# Machine-learning estimates for known or invented materials (not calculations)

* K2Ga2S7 [C2/c, No. 15]: ML-hybrid DFT (HSE06) optical dielectric constant 3.99
* CeO2 (111)/Al (111) interface: ML-r2SCAN+rVV10 with HSE06 band edges n-type Schottky barrier 0.74 eV
* Ga2AsP channel with an a-AlScO3 dielectric: ML-r2SCAN with hybrid band edges (remark: a learned potential made the glass; this method failed a lab check) conduction band offset (barrier for electrons) 1.88 eV
* amorphous H26C45B29 at 2.068 g/cm³: ML-r2SCAN+rVV10 (remark: a learned potential made the glass) energy of formation from the elements 0.26 eV per atom
* amorphous aluminum silicon scandium oxynitride (Si/(Al+Si+Sc) = 0.32, Sc/(Al+Si+Sc) = 0.2, N/(N+O) = 0.23): an ML model of a learned potential volumetric mass density 3.00 g cm⁻³
* Tm3Co11B4 [P6/mmm, No. 191]: ML-revTPSS ΔH_f -0.43 eV per atom
* AlP (001) contacted by Sc: ML-DFT (r2SCAN) energy per unit interface area -1.75 J/m^2
* Au (100)/single-layer PtTe2: ML-r2SCAN+rVV10 with HSE06 band edges (remark: this method failed a lab check) n-type Schottky barrier 0.79 eV
* Hg5Cd12GeSe6S12 [P1]: ML-r2SCAN+rVV10 K_0 52 GPa
* Ba3Cr2ZnO9 [C2, No. 5]: ML-r2SCAN+U (remark: without LO-TO splitting) ω_max(Γ) 807 cm-1
* LaY3Pt3Ag(101) [Pmm2, No. 25]: ML-DFT (r2SCAN) WF 3.12 eV
* AlF3 (01-12) [R-3c]/AlP (111)A [F-43m]: ML-r2SCAN+rVV10 (remark: this method failed a lab check) ideal work of separation (W_sep) 0.98 J/m^2